Rough figures, taken from calculations and perturbed at random

crystal	symmetry	case	functional	remark	result
copper (Cu)	Fm3̄m, no. 225	Cu-vacancy-assisted migration of Cu-site Ga, fcc	approximate r²SCAN	-	E_mig for 3D diffusion 0.84 eV
w-aluminium nitride	-	nearest-neighbor Ca_Al–Li_Al pair	approximate HSE	-	binding energy E_b for neutral pair from neutral constituents (positive if bound) 0.55 eV
indium gallium zinc oxide (InGaZnO₄)	P2/m, no. 10	nearest-neighbor Sn_Ga–V_Zn pair, ordered arrangement of the alloy atoms	approximate HSE	the host may rearrange around Sn_Ga–v_Zn(+2); a lower state of Sn_Ga–v_Zn(+2) may be missing	(−1/+2) thermodynamic transition level above the valence band edge 1.16 eV
2H-MoS2	P63/mmc	P on S's site next to a vacancy of Mo	approximate HSE	P_S–v_Mo(+1) can rearrange into a lower defect; P_S–v_Mo(0) can rearrange into a lower defect; P_S–v_Mo can rearrange into a lower defect; at or just beyond a band edge in HSE06	(0/+1) thermodynamic transition level above the valence band edge 0.44 eV
magnesium monoxide (MgO)	Fm3̄m, no. 225	nearest-neighbor B_Mg–Li_Mg pair	approximate HSE	at or just beyond a band edge in HSE06	(−2/−1) thermodynamic transition level above the valence band edge 6.8 eV
monoclinic hafnium dioxide	-	nearest-neighbor C_O–Ti_Hf pair	approximate HSE	C_O–Ti_Hf(+6) may not be converged	(+4/+6) thermodynamic transition level above the valence band edge 2.44 eV
4H-carborundum	-	nearest-neighbor C_Si–C_Si pair	approximate HSE	-	binding energy E_b for (C_Si-C_Si)⁺² from C_Si⁰ + C_Si⁰ + 2 h⁺ (positive if bound) 0.17 eV
alpha-Al2O3	R-3c	Mg on Al's site next to Mg on Al's site	approximate HSE	-	binding energy E_b for (Mg_Al-Mg_Al)⁻² from Mg_Al⁻¹ + Mg_Al⁻¹ (positive if bound) -0.27 eV
alpha-quartz silicon(IV) oxide	-	nearest-neighbor Al_Si–Hᵢ pair	approximate HSE	-	binding energy E_b for neutral pair from neutral constituents (positive if bound) 5.87 eV
germanium (Ge)	Fd3̄m, no. 227	migration of the Ar interstitial, diamond-cubic, neutral charge state	approximate r²SCAN	-	E_mig for 3D diffusion 1.55 eV
HfZrO4	Pc	C on O's site next to La on Zr's site, an ordered alloy	approximate HSE	-	donor ionization energy (0/+1) 2.68 eV
cubic indium sesquioxide	-	nearest-neighbor Sn_In–Zn_In pair	approximate HSE	-	(0/+1) thermodynamic transition level above the valence band edge 0.77 eV
indium monophosphide (InP)	F4̄3m, no. 216	In-vacancy-assisted migration of In-site Si, zinc-blende, 2- charge state	approximate r²SCAN	-	E_mig for 3D diffusion 2.84 eV
zirconium oxide (ZrO₂)	P2₁/c, no. 14	O-vacancy-assisted migration of O-site S, monoclinic, neutral charge state	approximate r²SCAN	In HSE06, in the smaller cell, the end of a hop relaxed to below the form that HSE06's barrier counts from, so that barrier may be too low by about 0.1 eV	migration energy barrier along the [0 1 0] direction 2.32 eV
rhombohedral lanthanum aluminum oxide	-	nearest-neighbor F_O–V_La pair	approximate HSE	-	binding energy E_b for E_F at the CBM (positive if bound) 0.83 eV
carbon (C)	Fd3̄m, no. 227	C-vacancy-assisted migration of C-site B, diamond-cubic, 1- charge state, unpaired electrons: 2	approximate HSE	-	E_mig for 3D diffusion 4.7 eV
zinc-blende gallium monoarsenide	-	nearest-neighbor Ga_As–Ga_As pair	approximate HSE	-	binding energy E_b for (Ga_As-Ga_As)⁺² from Ga_As⁺¹ + Ga_As⁺¹ (positive if bound) 0.84 eV
wurtzite gallium mononitride	P6₃mc, no. 186	nearest-neighbor In_Ga–V_Ga pair	approximate HSE	In_Ga–v_Ga(+1) can rearrange into a lower defect; In_Ga–v_Ga can rearrange into a lower defect	binding energy E_b for (In_Ga-V_Ga)⁺¹ from In_Ga⁰ + V_Ga⁺¹ (positive if bound) -0.29 eV
β-gallia	C2/m, no. 12	nearest-neighbor C_O–Sn_Ga pair	approximate HSE	-	binding energy E_b for (C_O-Sn_Ga)⁻¹ from C_O⁻² + Sn_Ga⁺¹ (positive if bound) 1.2 eV
rutile tin(IV) oxide	-	nearest-neighbor Zn_Sn–V_O pair	approximate HSE	-	binding energy E_b for (Zn_Sn-V_O)⁰ from Zn_Sn⁻² + V_O⁺² (positive if bound) 2.42 eV
tungsten(IV) selenide (WSe₂)	P6₃/mmc, no. 194	migration of the Na interstitial, bulk 2H, 1+ charge state	approximate HSE	r2SCAN's barrier changed by -0.11 eV from the smaller supercell to the larger, so it may not be converged in the cell's size	migration energy in the (0 0 1) plane 0.51 eV
cuprite (dicopper oxide)	-	nearest-neighbor Cl_O–Zn_Cu pair	approximate HSE	Cl_O–Zn_Cu(+2) is lower with its parts further apart	binding energy E_b for (Cl_O-Zn_Cu)⁺² from Cl_O⁺¹ + Zn_Cu⁺¹ (positive if bound) -0.63 eV
diamond cubic elemental silicon	-	nearest-neighbor As_Si–Zn_Si pair	approximate HSE	-	(0/+1) thermodynamic transition level above the valence band edge 0.77 eV
BAs	F-43m	Sc migration by the vacancy mechanism, zinc-blende, on B's site, paired with a vacancy of B, charge -3	approximate r²SCAN	-	E_mig for 3D diffusion 3.47 eV